Machine-learning estimates for materials that may not exist

[ML-r²SCAN+rVV10] Ga2SeBr4 (Fmmm): estimated band gap = 2.53 eV
[ML-r2SCAN] Li2PbTeO6 (Pnn2): electron effective mass = 0.47 m_e
[ML-r2SCAN] ScAlGe3N6 (Cc): electronic permittivity by r2SCAN = 5.20
[ML-r2SCAN] AuNiZn2Si (Imm2): estimated band gap = 0.00 eV
[ML-PBEsol] ScTa6Ge (F4_132): resistivity at 300 K = 151 μΩ cm
[ML-r2SCAN] Ba4Al8In7Ni (P4/nmm): bulk modulus = 48.1 GPa
[ML-r²SCAN+U, with HSE06's ε∞] Sr8Co4As3SO24 (Cmmm): static dielectric constant = 21.0
[ML-HSE06] SrB2S6 (Cmce): estimated band gap = 3.47 eV
[ML-HSE06] a-Se-As (34 at.% As, balance Se) (remark: a learned potential made the glass): estimated gap without tail states = 2.18 eV
[ML-r²SCAN+rVV10] K4Mn2P4H (P4/mnc): bulk modulus = 25.8 GPa
[ML-r2SCAN] Mg14ZnSn(0001) surface (P-6m2): surface energy = 0.56 J/m2
[ML-r²SCAN+rVV10] a-SiAlON (20.6 at.% Si, 17.6 at.% Al, 50 at.% O and 11.7 at.% N) (remark: a learned potential made the glass): formation energy = -2.64 eV/atom
[ML-r²SCAN+U] MnSbPoO6 (Cc), at 300 K: isotopically pure lattice thermal conductivity = 4.9 W/(m K)
[ML-r²SCAN+rVV10] a-Si0.667N0.333:H (31 at.% H, 2.117 g/cc) (remark: a learned potential made the glass): Young's modulus = 87 GPa
[ML-r2SCAN] Ti3AlN2 (P6_3/mmc), neutral vacancy on the Al sublattice, Al-rich: formation energy = 3.16 eV
[an ML model of a dielectric-dependent hybrid+SOC] KTa0.5Sb0.5O3/YInO3 heterojunction (substrate: Sr0.5Pb0.5HfO3(001)) (remark: this method failed a lab check): hole barrier from the first layer into the second = -0.37 eV
[ML-r²SCAN with hybrid band edges] a-Ta0.7La0.3O1.89N0.21/WSe2 monolayer heterojunction (remark: a learned potential made the glass; this method failed a lab check): electron barrier = 1.03 eV
[ML-r²SCAN+rVV10 with HSE06 band edges] CaF2(111) on top of triclinic HfZrO4(001) [baddeleyite (001)]: valence offset (film less substrate) = -2.53 eV
[ML-r²SCAN with HSE06's shift] amorphous Fe86Zr14 oxide (remark: a learned potential made the glass; this method failed a lab check): estimated Tauc gap = 3.92 eV
[ML-r²SCAN+rVV10] amorphous Al27Te54Se19 (remark: a learned potential made the glass): density = 4.77 g/cm³
[ML-r2SCAN] Th2AsON (P3m1): hole mass = 0.87 m_e
[ML-r²SCAN with HSE06 band edges] ZnLa2S4 (Fd-3m), F-for-S substitution (remark: further charges may be stable): transition level above valence band (+1/0) = 1.68 eV
[ML-r²SCAN with HSE06 band edges] Sr2TaN3 (C2/c), interstitial Sr, in the growth that favours it most (remark: further charges may be stable): formation energy with Fermi level in mid gap = 1.71 eV
[ML-r2SCAN] Ba3V2Ag3Ge2P3O20 (P-1): shear modulus = 32.3 GPa